Estimates, from a fitted model

For each compound: ML-estimated formation enthalpy [eV per atom]; ML-estimated bulk modulus B [GPa]; ML-estimated polycrystalline shear modulus [GPa]; ML-estimated H_V [GPa]
MoNa$_{3}$N$_{3}$ -0.47 49.5 26.9 3.21
FeCs$_{2}$Cl$_{4}$ -1.9 16.9 7.9 0.77
NbAl$_{1.36}$Cu$_{0.64}$ -0.43 159 95 9.2
Al$_{2}$NiS$_{4}$ -1.1 52 29.8 4.55
CoV$_{3}$LaO$_{10}$ -2.5 79 33.3 5.6
CaRb(ReO4)3 -2.0 24.0 14.2 2.96
VAu -0.07 177 69 2.95
Br3I [P-1] -0.17 8.9 5.4 0.65